# Machine-learning estimates (not simulated directly)

Y3MoSi6O18 (P3) / ML-HSE06 / predicted bandgap energy: 3.73 eV
Cs₄In₂Te₅ (R32, No. 155) / ML-HSE06 / predicted bandgap energy: 2.35 eV
KInAs (C2/m) / ML-HSE06 with spin-orbit coupling / predicted bandgap energy: 0.75 eV
Rb₂WBr₆ (Fm3̄m, No. 225) / ML-HSE06 / predicted bandgap energy: 1.17 eV
LiVWO₆ (P1̄, No. 2) / ML-HSE06 / predicted bandgap energy: 4.32 eV
AlHSe (P63/mmc) / ML-HSE06 / predicted bandgap energy: 2.92 eV
AsPS3 (P21/c) / ML-DD-r2SCANH with spin-orbit coupling / predicted bandgap energy: 3.32 eV
NaSi (sodium monosilicide) (P2₁, No. 4) / ML-HSE06 with spin-orbit coupling / predicted bandgap energy: 1.35 eV
Fe2Pd5Si (Pbam) / ML-HSE06 / predicted bandgap energy: 0.00 eV
PoPt4S5 (Pnna) / ML-HSE06 / predicted bandgap energy: 1.27 eV
Ba3MnSb2O6 (P-3m1) / ML-HSE06 / predicted bandgap energy: 0.00 eV
BaSrMg (Pnma, No. 62) / ML-HSE06 / predicted bandgap energy: 0.00 eV
SnSb₂F₈ (C2/m, No. 12) / ML-HSE06 / predicted bandgap energy: 4.88 eV
In₂NiIrO₆ (P2₁/c, No. 14) / ML-GW (G0W0@r2SCAN+U) / predicted bandgap energy: 1.08 eV
Fr2AgIn3F12 (R-3m) / ML-HSE06 / predicted bandgap energy: 3.73 eV
Ba9Ra3Ta2Nb4O27 (P-1) / an ML model of an optimally tuned hybrid with spin-orbit coupling / predicted bandgap energy: 4.91 eV
Hf₃Se₂S₄O₂₄ (P1, No. 1) / ML-GW (G0W0@r2SCAN) / predicted bandgap energy: 7.50 eV
SrAlF6 (R-3) / ML-QSGW / predicted bandgap energy: 6.95 eV
K₂PaS₃ (C2/m, No. 12) / ML-HSE06 / predicted bandgap energy: 2.51 eV
Ca₃P₂ (tricalcium diphosphide) (Ia3̄, No. 206) / ML-DD-r2SCANH / predicted bandgap energy: 2.85 eV
Ga₆H₁₆I₂N₂Cu (R3̄m, No. 166) / ML-HSE06 / predicted bandgap energy: 2.04 eV
Ba3SnBrCl7 (P21) / ML-HSE06 / predicted bandgap energy: 4.44 eV
Te3As8Se9 (P21/c) / ML-HSE06 / predicted bandgap energy: 1.27 eV
Sr₂GaSbBi (Pmmn, No. 59) / ML-HSE06 / predicted bandgap energy: 0.00 eV
Ag₄Rb₃AlSe₈ (P1, No. 1) / ML-HSE06 / predicted bandgap energy: 0.99 eV
PtGeS₄ (P2/m, No. 10) / ML-HSE06 / predicted bandgap energy: 1.68 eV
Na₂Bi₄O₇ (P1̄, No. 2) / ML-HSE06 / predicted bandgap energy: 3.41 eV
NaLi₂BiSbO₁₀ (Pnn2, No. 34) / ML-HSE06 / predicted bandgap energy: 2.36 eV
Cu2SnNiSb2S2 (Fmm2) / ML-HSE06+D3 / predicted bandgap energy: 0.00 eV
Ni₃Pd₂PtS₆ (P4̄m2, No. 115) / ML-HSE06 / predicted bandgap energy: 0.18 eV
WMoSe2O2 (P-6m2) / ML-evGW0 / predicted bandgap energy: 1.22 eV
Mg4ZnO5 (C2221) / ML-G0W0 with spin-orbit coupling / predicted bandgap energy: 6.07 eV